The following values are all machine-learning estimates of the named functional's results, rather than calculations or measurements. Some random noise has been added.

For the first-neighbour pair formed by a vacancy left by a missing Ti atom and interstitial Co in tetragonal SrTiO3, estimated HSE06 gives the neutral-state binding energy as about 8.41 eV.
Within the estimated HSE06 approximation, the pair stabilization energy (energy saved by combining two neutral defects into a neutral complex) for the Nb interstitial adjacent to Hf at an interstitial site in Si2N2O takes the value 1.80 eV.
The table lists the estimated HSE06 defect-pair binding energy (all species neutral, positive for attraction) for the Ta-on-Ti substitution adjacent to N substituting for O in TiO2 (P42/mnm) as 2.5 eV.
The entry for an extra Co atom between lattice sites directly beside Bi substituting for N in wurtzite AlN records the estimated HSE06 binding energy (neutral pair relative to its separate neutral parts, positive if bound) as 1.2 eV.
For the defect-defect binding energy for one H atom in place of a host O atom and one Br atom in place of a host O atom in adjacent positions in the GeO2 (P42/mnm) lattice (remark: all defects neutral), the estimated HSE06 value is 2.2 eV.
The value we adopt for the estimated HSE06 defect-defect binding energy of Sb at a site normally held by In adjacent to As at a site normally held by In in InP (F-43m) (remark: all defects neutral) is 0.8 eV.
Property: neutral-state binding energy; system: an extra O atom between lattice sites directly beside one H atom in an interstitial position in Sc2O3 (Ia-3); estimated HSE06 value: 3.35 eV.
When an added Li atom on top of the layer and an adsorbed Li atom side by side in monolayer MoTe2 is treated with estimated HSE06, the complex binding energy (sum of the two neutral formation energies minus that of the neutral pair) is about 0.8 eV.
In this work, the pairwise binding energy for Y2O3 with one Ag atom in an interstitial position sitting right next to the Fe_i defect (remark: all defects neutral) at the estimated HSE06 level is 0.6 eV.
The estimated HSE06 data give the pair binding energy for the Li interstitial immediately neighbouring Nb at an interstitial site in polar orthorhombic HfO2 (remark: all defects neutral) as 0.55 eV.
Entry for a pair of adjacent defects in ZnSe (F-43m) comprising substitutional Cl on the Se site and a single Bi atom replacing Zn: estimated HSE06 neutral-state binding energy = about 1.0 eV.
